# Approximate values from a learned model for real and hypothetical materials (not simulated directly)

We ran ML-r2SCAN+rVV10 on CrCuSn4H8O8F4 [P4mm] and found that its effective mass of electrons is 9.1 m_0. We ran ML-DFT (r2SCAN) on a neutral Sn vacancy defect (Vac_Sn) in orthorhombic Ge2 Se3 Sn1 [Amm2] (μ_Sn at the Sn-rich limit) and found that its defect formation enthalpy ΔH_f is 0.65 eV. When Ni(111) deposited on Ta3N5(011) is calculated with ML-r2SCAN+rVV10 with HSE06 band edges, the barrier height Φ_Bn is 0.27 eV. We ran ML-r2SCAN+rVV10 on single-layer h-BN supported on HfTe2 and found that its ideal work of separation (unrelaxed) is 0.25 J/m². We ran ML-r2SCAN with HSE06 band edges on the Y3Ge5/6H-SiC(0001) interface (remark: this method failed a lab check) and found that its barrier height Φ_Bn is 0.91 eV. When Ni3S2(10-11)/Tb2O2Te(103) is calculated with ML-r2SCAN+rVV10 with HSE06 band edges (remark: this method failed a lab check; 4f levels left out), the barrier height Φ_Bn is 1.14 eV. We ran ML-DFT (r2SCAN) on SiO2/HfO2 (amorphous, oxide dipole layer with Ge/Pa = 75/25) (remark: a learned potential made the glass; this method failed a lab check; the HfO2 is largely crystalline) and found that its ΔV_th is -0.129 V. We ran ML-DFT (r2SCAN) on orthorhombic Al2 Pd7 Si2 [Imm2] and found that its shear modulus is 50 GPa. We ran ML-RPBE on the (103) surface of ZrVCu2Ge4 [P4mm] and found that its adsorption energy of atomic nitrogen at the GGA-RPBE level is -0.44 eV. When tetragonal Ca4 Nb4 Rh8 Ta1 [P4/mmm] is calculated with ML-DFT (r2SCAN), the E_f is -0.45 eV/atom. When a-Al2O3 with an Ag3Re metal gate is calculated with ML-DFT (r2SCAN) (remark: a learned potential made the glass), the work of separation W_sep without relaxation is 0.58 J/m². When Cu(111) on Ti-ended Ti3SiC2(0001) (312 MAX structure) is calculated with ML-r2SCAN+rVV10 (remark: this method failed a lab check), the W_sep is 4.22 J/m².